Surrogate-model predictions

We ran ML-r²SCAN on diffusion of the Sn_C-Vac_C complex in 4H-carborundum (1- charge state) and found that its migration barrier is 4.87 eV.